Estimates for ideal, clean interfaces

{"formula": "Cmcm ScSi(001) on C2/c ZrMo2O8(20-1)", "xc": "ML-r2SCAN+rVV10", "remark": "this method failed a lab check: work of separation", "work of separation [J/m²]": 2}
{"formula": "Nb₂Se₃ (101̄) grown on CaWO₄ (001)", "xc": "ML-r2SCAN+rVV10", "remark": "this method failed a lab check: work of separation", "work of separation [J/m²]": 0.41}